Estimates for ideal, clean interfaces

With estimated r2SCAN+rVV10, we obtain for Pt₂Si(101) on a Hf₃Te₂(001) substrate a work of separation of 0.89 J/m².
With estimated r2SCAN+rVV10, we obtain for In(001) on a Bi(011̄5) substrate a work of separation of 0.7 J/m².
With estimated r2SCAN+rVV10, we obtain for AlB₂(101̄2) on an AgAlSe₂(101) substrate (remark: this method failed a lab check: work of separation) a work of separation of 1.3 J/m².
With estimated r2SCAN+rVV10, we obtain for CuRhO₂(101̄1) on a SrN₆(001) substrate a work of separation of 1.09 J/m².